None of the values below was calculated or measured; each is a machine-learned estimate of what the named method would yield. Some random noise has been added.

For the PdGe/Ge(111) heterointerface hosting the Pt_i defect (remark: an idealized interface), estimated r2SCAN gives the segregation energy (final minus initial energy as the dopant leaves the semiconductor interior for the best interface site) as -2.2 eV.
As for Y substituting for Si directly beside one W atom in an interstitial position in Si (Fd-3m), the association energy (energy released on pairing, with all species neutral) with estimated HSE06 comes out at about 2.05 eV.
For reference, the estimated HSE06 pair binding strength (energy by which the neutral pair lies below its separate neutral constituents) for a pair of adjacent defects in Al2O3 (R-3c) comprising Sc at an interstitial site and an interstitial N atom is 6.05 eV.
For Te on a host lattice site paired with Co at an interstitial site at nearest-neighbour distance in Ge, the neutral binding energy (referenced to the two isolated neutral defects, positive if pairing is favoured) expected from estimated HSE06 is 0.53 eV.
Going by estimated r2SCAN, the film-substrate work of separation (including relaxation, with the impurity remaining on the surface where it is more stable) for the Au(001)/MoB2(10-14) (rhombohedral MoB2 structure) interface with C at 14.3 atoms per nm² (remark: not checked against measurements) should be 0.2 J/m2.
For a system consisting of the H-on-O substitution paired with Te occupying one O site at nearest-neighbour distance in Cu2O, the estimated HSE06 defect-pair binding energy (all species neutral, positive for attraction) is 0.7 eV.
In this work, the segregation energy for an interstitial Cl atom at the interface of Ge(110) with an overlayer of TaC (remark: an idealized interface) at the estimated r2SCAN level is -2.4 eV.
Note that the estimated HSE06 binding energy (neutral pair relative to its separate neutral parts, positive if bound) for a single Zr interstitial paired with Ba on a host lattice site at nearest-neighbour distance in silicon is about 2.7 eV.
Using estimated r2SCAN, we find that the interfacial work of separation for Co(0001) on wolframite-type MgWO4(010) with F at a dose of 7.3e14 cm^-2 trapped beneath the film (remark: not checked against measurements) is 0.51 J/m2.
Using estimated r2SCAN, we find that the segregation energy (dopant energy at the best interface site minus that inside the semiconductor) for an extra N atom between lattice sites sitting between the Cr film and the Si(111) surface (remark: an idealized interface) is -1.6 eV.
Using estimated r2SCAN, we find that the interface segregation energy (referenced to the dopant inside the semiconductor, negative if the best interface site attracts it) for substitutional Bi on the Si site at the interface between Zr2Si and Si(111) (remark: an idealized interface) is -0.6 eV.
For the vacancy-dopant cluster GaV in silicon with the Li interstitial attached, estimated HSE06 gives the interstitial binding energy (relative to the existing neutral cluster and a distant neutral interstitial, positive if bound) as 1.5 eV.
Within estimated HSE06, the association energy (energy released on pairing, with all species neutral) for vanadium at a site normally held by C and a monovacancy side by side in C (Fd-3m) comes to 7.8 eV.
For the 1NN complex of an interstitial N atom with the Cr_i defect in wurtzite GaN, the pairing energy (isolated neutral defects minus neutral pair, positive if bound) at the estimated HSE06 level of theory is 3.3 eV.
For the binding energy (energy released when two neutral defects form a neutral pair) for an interstitial F atom as a nearest neighbour of F at a site normally held by P in zinc-blende GaP, the estimated HSE06 value is 3.51 eV.
The estimated HSE06 result for the association energy (energy released on pairing, with all species neutral) of the nearest-neighbour configuration of substitutional S on the Si site and the Ag-on-Si substitution in SiGe is about 1.3 eV.
Using estimated HSE06, we find that the pair dissociation energy (energy needed to split the neutral pair into isolated neutral defects) for a single Mo interstitial as a nearest neighbour of substitutional Sb on the O site in Cu2O is 2.04 eV.
Note on an extra Pt atom between lattice sites added to a monovacancy with two Mg substituted in its first shell in Ge (Fd-3m): incremental binding energy (separate cluster and interstitial minus the combined complex, all neutral) with estimated HSE06 is 2.50 eV.
